Surrogate-model predictions

## silicon, interstitial F atom paired with interstitial Mn at nearest-neighbour distance
ML-predicted HSE06 results
binding energy for F_i(+1) + Mn_i(+1) → F_i–Mn_i(+2): 0.39 eV

## α-quartz SiO2, complex of Ag in place of one Si atom and a N interstitial
ML-HSE06 results
Fermi-level-dependent binding energy at mid-gap: 2.9 eV